A fitted model's guesses for materials that may not exist.

Calculations on Sc on In's site in Al9V2In3N14 (space group P-1) (in the growth that favours it most) with ML-r2SCAN with HSE06 band edges (remark: further charges may be stable) yield a formation energy with Fermi level in mid gap of 0.17 eV.